Estimates, from a fitted model

For each compound: ML-estimated bulk modulus K [GPa]; ML-estimated volume per atom V₀ [Å³ per atom]
GeBiSe: 40.8 26.7
Ce2P4O11: 56 14.69
LaS2Sb2: 56 26.1
La2NiSiO6: 167 11.63
AlHS2 (#62): 28.7 18.47
Zn0.8Fe0.2Se: 60 22.7
Cr0.2Re0.8O2: 241 10.55
Ba2GePdRu2F18: 33.1 14.48
BaDy2Al2O7: 162 12.15
MnNi0.92V0.08Ge: 112 13.24
Ba2.99Mg0.01Fe1.9Al0.1Si3O12: 93 14.54
SrPtO3: 152 12.44
B2BrIrLi2: 67 14.11
Ba0.9Mn0.1O2H2: 35.2 12.33
HfTiS4: 40.6 20.7
V3N2: 269 9.90